Machine-learning estimates, not calculations

* Sc2Se3(001) (Fddd)/InGaSb2(100) (P-4m2) [zincblende (110)] junction: ML-r²SCAN+rVV10 ideal work of separation 0.47 J/m^2
* YGe3(010) (Cmcm)/Rh2S3(100) (Pbcn) junction: ML-r²SCAN+rVV10 (remark: this method failed a lab check: work of separation) ideal work of separation 2.8 J/m^2
* Mo(110) (Im-3m)/NbSe3(10-1) (P21/m) junction: ML-r²SCAN+rVV10 ideal work of separation 1.98 J/m^2
* R-3m RbHoSe2(0001) on P21/c Bi2O3(010): ML-r²SCAN+rVV10 ideal work of separation 0.37 J/m^2
* SrSn(001) (Cmcm)/V2GaC(0001) (P63/mmc) junction: ML-r²SCAN+rVV10 ideal work of separation 2.16 J/m^2
* TiO2(101) (I41/amd)/MnF2(100) (P42/mnm) junction: ML-r²SCAN+rVV10 ideal work of separation 0.62 J/m^2
* Nb4AlC3(0001) (P63/mmc)/Ba3Nb2O8(01-12) (R-3m) junction: ML-r²SCAN+rVV10 (remark: this method failed a lab check: work of separation) ideal work of separation 1.15 J/m^2
* Ibam Ba2ZnBi2(010) on I4/mcm Ba3SiO5(001): ML-r²SCAN+rVV10 ideal work of separation 0.79 J/m^2
* Rh2P(110) (Fm-3m)/CaF2(110) (Fm-3m) junction: ML-r²SCAN+rVV10 (remark: this method failed a lab check: work of separation) ideal work of separation 0.79 J/m^2
* Pnma YCuS2(100) on P-3m1 CaZn2As2(10-11): ML-r²SCAN+rVV10 ideal work of separation 0.55 J/m^2
* Fd-3m ZnCr2O4(110) on F-43m TiCoSb(110): ML-r²SCAN+rVV10 ideal work of separation 2.48 J/m^2
* FeRh(110) (Pm-3m)/HoAs(100) (Fm-3m) junction: ML-r²SCAN+rVV10 ideal work of separation 2.3 J/m^2
* MnAl(001) (P4/mmm)/Zr9S2(001) (I41/amd) junction: ML-r²SCAN+rVV10 ideal work of separation 3.68 J/m^2
* Nb3Te4(10-10) (P63/m)/ZrTe(10-11) (P-6m2) junction: ML-r²SCAN+rVV10 ideal work of separation 1.63 J/m^2
* Pt(111)/ScPO4(100) (zircon structure) stack: ML-r²SCAN+rVV10 (remark: this method failed a lab check: a work of adhesion's change between two substrates) ideal work of separation 0.71 J/m^2
* Sn(100) on C(001) (diamond structure): ML-r²SCAN+rVV10 (remark: this method failed its lab check) ideal work of separation 1.9 J/m^2
* Cr(110)/MoB(110) (α-MoB structure) stack: ML-r²SCAN+rVV10 (remark: this method has passed no lab check, and failed one on pairs that react) ideal work of separation 3.89 J/m^2
* Ru4Si3(010) (Pnma)/Cu(111) (Fm-3m) junction: ML-r²SCAN+rVV10 ideal work of separation 3.52 J/m^2
* Imm2 Cu2GeTe3(101) on P-421m BaSe3(100): ML-r²SCAN+rVV10 (remark: this method failed a lab check: work of separation) ideal work of separation 0.58 J/m^2
* Tb(10-11) (P63/mmc)/SrF2(111) (Fm-3m) junction: ML-r²SCAN+rVV10 (remark: this method failed a lab check: work of separation) ideal work of separation 0.58 J/m^2
* RuS2(100) (Pa-3)/CoCr2O4(100) (Fd-3m) junction: ML-r²SCAN+rVV10 ideal work of separation 1.81 J/m^2
* Bi(0001) on O-ended PdCoO2(0001) (delafossite structure): ML-r²SCAN+rVV10 (remark: this method has passed no lab check, and failed one on pairs that react) ideal work of separation 1.52 J/m^2
* Ir(111)/TiAl-terminated Ti3AlC(111) (antiperovskite structure) stack: ML-r²SCAN+rVV10 (remark: this method has passed no lab check, and failed one on pairs that react) ideal work of separation 5.86 J/m^2
* Co2MnAl(100) (Fm-3m)/Ti(10-11) (P63/mmc) junction: ML-r²SCAN+rVV10 ideal work of separation 4.98 J/m^2